# A fitted model's guesses

Formula & Space group & System & Theory & Remark & Result \\
\hline
LaBaB5O10 & P2_1/c & (10-2)-oriented surface, from the bulk band edges & ML-r²SCAN & - & E_vac − E_VBM 6.5 eV \\
NaAgFe2S4 & C2221 & - & ML-r2SCAN and r2SCAN+rVV10 & - & electronic part of the relative permittivity (ε_el) 7.7 \\
AgSc6Mg22 & Fm-3m & - & ML-r²SCAN & - & estimated E_gap 0.0 eV \\
P63/mmc V2AlC(0001) on P21/c LaVO4(001) & - & - & ML-r2SCAN+rVV10 & this method failed a lab check & work of interfacial separation 2.3 J m⁻² \\